Formula & Symmetry & Functional & Result \\
\hline
monoclinic Na₂AcMgGeI₃ & P2₁, monoclinic & ML-r2SCAN+rVV10 & estimated E_gap 1.1 eV \\
tetragonal Pd₄Au₃Al & I4/mmm, tetragonal & ML-r²SCAN & shear modulus 43 GPa \\